Formula & Symmetry & Functional & Remark & Predicted least direct gap with spin-orbit coupling [eV] \\
\hline
Cs2CaAt2Cl2 & I4/mmm & ML-hybrid DFT (HSE06) & - & 3.80 \\
Ba2ZnPbS5 & Cmc21 & ML-r2SCAN+rVV10 & - & 0.56 \\
CsAc(TeO4)2 & P-3 & ML-DFT (r2SCAN) & - & 3.63 \\
K2TlPaS4 & P2/m & ML-r2SCAN+rVV10 & - & 0.97 \\
Rb3K3GeI8 & R-3m & ML-r2SCAN+rVV10 & - & 3.40 \\
RaThN2 & P63/mmc & ML-DFT (r2SCAN) & - & 0.74 \\
Na2Ba3HfS6 & C2/m & ML-hybrid DFT (HSE06) & - & 3.01 \\
Cs3La3PdSe3I3Br5 & P-1 & ML-hybrid DFT (HSE06) & - & 2.12 \\
Cs5LaCl8 & I-4 & ML-hybrid DFT (HSE06) & - & 6.09 \\
BiGaO3 & P21/c & ML-hybrid DFT (HSE06) & - & 4.02 \\
CuGaTeSe & Cc & ML-hybrid DFT (HSE06) & - & 1.19 \\
KTb2Ag3Te5 & Cmcm & ML-hybrid DFT (HSE06) & 4f levels left out & 1.49 \\